# Estimates from a network trained on simulations (not first-principles results)

* IrN4Zr3 (Immm, orthorhombic): ML-r2SCAN C44 117 GPa
* Al2Ga3Sb5Se20 (P2/m): ML-r²SCAN+rVV10 C44 14 GPa
* Y2Pt3AgAl4 (P-4m2): ML-r2SCAN C44 40 GPa
* Al2BaLi4P4 (R32, rhombohedral): ML-r2SCAN C44 39 GPa
* Y2Pt4Ge3Si (P-4m2): ML-r2SCAN C44 45 GPa
* MnO12S3Zr (R3c, rhombohedral): ML-r²SCAN+U and HSE06 C44 36 GPa
* Cu3Ge4H12Mo2N2O10 (P-1, triclinic): ML-r²SCAN+U+rVV10 C44 19 GPa
* Y2Nb2Zn10CuAu2 (P-1): ML-r2SCAN C44 53 GPa
* Bi3CoO7 (Imm2, orthorhombic): ML-r²SCAN+U C44 57 GPa
* Cu2Hf8Nb2Pd3Se6 (R3m, rhombohedral): ML-r²SCAN+rVV10 C44 45 GPa
* Ba2Ca2Zn32NiPt (R32): ML-r2SCAN C44 38 GPa
* BiMg2O4 (I41/a, tetragonal): ML-r2SCAN C44 65 GPa
* CoF6Zn2 (R3, rhombohedral): ML-r²SCAN+U C44 34 GPa
* FeMnMoV (F-43m, cubic): ML-r2SCAN C44 87 GPa
* TmMnLa (P-62m): ML-r2SCAN C44 30 GPa
* Cs3O14V5 (P31m, trigonal): ML-r2SCAN C44 13 GPa
* In2Se4Zn (P-42m, tetragonal): ML-r²SCAN+rVV10 and r²SCAN C44 29 GPa
* CoO6Sr4 (R-3c, rhombohedral): ML-r²SCAN+U C44 59 GPa
* PtRb2 (Fm-3m, cubic): ML-r2SCAN C44 5 GPa
* Ba3Cr2O8 (C2/c, monoclinic): ML-r²SCAN+U C44 32 GPa
* CaGe2N4Sr (P6/mmm, hexagonal): ML-r2SCAN C44 61 GPa
* Mg4O10Zr3 (Pbca, orthorhombic): ML-r2SCAN C44 84 GPa
* Ca2InZn2 (Immm, orthorhombic): ML-r2SCAN C44 27 GPa
* IrCuZn2 (I4/mmm): ML-r2SCAN C44 103 GPa
* Ga4La2Pd3Pt (P-4m2, tetragonal): ML-r2SCAN C44 34 GPa
* Al6Au4Ca (P-6m2, hexagonal): ML-r2SCAN C44 44 GPa
* Ba3Ge4Mg3MnSe5 (Cc, monoclinic): ML-r2SCAN C44 27 GPa
* Al2AuLaPt (P4/nmm, tetragonal): ML-r2SCAN C44 43 GPa
* Ge3O8Sr2 (C2/m, monoclinic): ML-r2SCAN C44 73 GPa
* Ir3Rh2Y3Zn (Amm2, orthorhombic): ML-r2SCAN C44 56 GPa
* AgBa2La2PtSi6 (F222, orthorhombic): ML-r2SCAN C44 40 GPa
* Cu2GeLaP (I4mm, tetragonal): ML-r2SCAN C44 72 GPa